Neural-network predictions for known or invented materials (not first-principles results):

Compound & Symmetry & Case & Functional & Remark & Result \\
\hline
B5 Be2 Ge1 La1 O13 & C2/c & - & ML-DFT-r2SCAN & - & average lattice thermal conductivity κL at 300 K without isotope scattering (Boltzmann transport equation, r2SCAN) 9.0 W/(m K) \\
amorphous Sr0.8Ta0.2O1.11N0.12/GaSb interface & - & - & ML-r2SCAN with hybrid band edges & a learned potential made the glass; this method failed a lab check & CBO (insulator relative to the semiconductor) 1.66 eV \\
Ca2Ti7Be7Si6 & P4/nmm & (001) surface & an ML model of the study of adsorption in HSE06+D4 (starting from r2SCAN's structures) & - & ΔE_S* (HSE06+D4) -2.12 eV \\
Al1 As1 Ga1 P1 & R3m & - & ML-HSE06+D3 & - & estimated E_gap 1.96 eV \\
Mo2 Si3 & Cmcm & - & ML-DFT-r2SCAN & - & average linear thermal expansivity at T = 300 K 7.1 ppm/°C \\
Ga1 Rh6 V5 & Immm & - & ML-DFT-r2SCAN & - & ωp 2.47 eV \\
C24H16N2 & P-1 & - & ML-r2SCAN+rVV10 & - & enthalpy of formation 0.07 eV atom⁻¹ \\
Cd1 O5 Sn2 & Cmcm & lithium on the tin site & ML-r2SCAN with HSE06 band edges & further charges may be stable & acceptor ionization energy (0/-) 1.31 eV \\
In0.4375Al0.5Ga0.0625P–GaAsSb (Sb fraction 0.6875) heterointerface, strained to GaP (001) & - & - & ML-HSE06+SOC & this method failed a lab check & VBO (first layer relative to the second layer) -1.69 eV \\
Sb/diamond(100) metal-semiconductor junction & - & - & ML-DFT-r2SCAN & - & γ_int 4.17 J/m2 \\
Pd(001) bonded to ZnTiO3(10−14) & - & - & ML-r2SCAN+rVV10 with HSE06 band edges & - & n-type barrier height 1.86 eV \\
Be2 Ni1 O8 Si2 Sn1(10-10) slab & P-3 & from the bulk band edges & ML-DFT-r2SCAN & - & VBM depth below vacuum 6.25 eV \\